Predictions of a model fitted to DFT for materials that may not exist (not simulated directly).

[ML-DFT-HSE06] beryllium difluoride (BeF₂) in Pnma, orthorhombic, Ni_Be (remark: further charges may be stable): ε(0/-1) − E_v = 7.3 eV
[ML-DFT-r2SCAN] Bi₃PtTh₂O₁₁ in Pnnn, orthorhombic: predicted band gap = 0.2 eV
[ML-DFT-r2SCAN] IrSnSe in Pbca, orthorhombic: formation energy from the elements = -0.5 eV/atom
[ML-r2SCAN+U] FeBr₂·4H₂O in P2₁/c, monoclinic: high-frequency dielectric constant = 2.8